Neither calculated nor measured, every value below is a machine-learned model's estimate of what the named method would find. Some random noise has been added.

The segregation energy (energy change on moving the dopant from inside the semiconductor to its most stable interface site) that ML-predicted DFT (r2SCAN) assigns to an extra boron atom between lattice sites at the buried interface of Ti2In5-covered silicon(001) (remark: an idealized interface) is -4.1 eV.
Q: What is the ML-predicted DFT (r2SCAN) film-substrate work of separation (including relaxation, with the impurity remaining on the surface where it is more stable) for thallium(0001) deposited over 13.5 atoms/nm² of sulfur on β-gallia-structured gallium oxide (100) (remark: not checked against measurements)? A: 0.1 J/m².
ML-predicted r2SCAN+rVV10 | the interface between barium(110) and molybdenum monocarbide (10-10) containing a sheet density of 4.7e14 sulfur atoms per cm² (remark: this method has passed no lab check, and failed one on pairs that react) | relaxed work of separation (cost per unit area of detaching the film, with the impurity on the more favourable face) | 1.0 J/m²
We report the ML-predicted hybrid DFT (HSE06) binding energy (neutral defects, energy cost of separating the pair) for La on C's site next to S on C's site in C (Fd-3m) as 2.9 eV.
Result for the thallium(0001)/potassium bromide (001) stack with 7.0e14 carbon atoms per square centimetre between the layers (remark: not checked against measurements), ML-predicted DFT (r2SCAN) level, relaxed work of separation (cost per unit area of detaching the film, with the impurity on the more favourable face): 0.11 J/m².
ML-predicted DFT (r2SCAN) predicts the dopant segregation energy for zinc on a host lattice site in the interfacial region of Zr5Ge3 (Mn5Si3 type)/SiGe(110) (remark: an idealized interface) to be -1.3 eV.
As for the platinum(111)-on-rutile-structured germanium dioxide (101) interface carrying boron impurities at 9.7e14 cm⁻² (remark: this method failed a lab check: a work of adhesion's change between two substrates), the relaxed interfacial work of separation with ML-predicted r2SCAN+rVV10 comes out at about 2.6 J/m².
Entry for As_O–N_O in o-hafnia (Pca2_1): ML-predicted hybrid DFT (HSE06) binding energy (positive if they attract) (between neutral defects) = 1.1 eV.
The value we adopt for the ML-predicted DFT (r2SCAN) interfacial segregation energy of substitutional boron on the Si site where platinum meets silicon(001) (remark: an idealized interface) is about -0.7 eV.
This section concerns the oxygen interstitial held at a vacancy with four P on neighbouring lattice sites in germanium, whose interstitial detachment energy (cost of moving the added interstitial far from the cluster, all species neutral) in ML-predicted hybrid DFT (HSE06) is about 1.2 eV.
ML-predicted DFT (r2SCAN) puts the work of adhesion (energy per area to part the interface into relaxed surfaces, leaving the impurity where the energy is lower) for the niobium(110)/yttrium fluoride (010) boundary decorated with oxygen at 0.58 monolayer coverage (remark: not checked against measurements) at about 0.4 J/m².
Here the solute segregation energy (energy with the dopant at its preferred interface site less that with it in the semiconductor) for an extra titanium atom between lattice sites sitting between the In0.8Nb0.2O1.7 film and the silicon(001) surface (remark: an idealized interface; a learned potential made the glass) is given by ML-predicted DFT (r2SCAN) as -2.0 eV.
The value we adopt for the ML-predicted DFT (r2SCAN) work of separation (relaxed separated slabs minus the joined interface, per unit area, with the impurity on its preferred side) of the osmium(0001)/ruthenium monosilicide (110) interface with boron at 4.8 atoms per nm² (remark: not checked against measurements) is 3.29 J/m².
